Output of a DFT surrogate for possibly hypothetical materials (not calculations)

When bismuth iron lanthanum sulfide (Bi7FeLa24S48) (P1) is calculated with ML-r²SCAN+rVV10, the predicted energy band gap is 1.2 eV.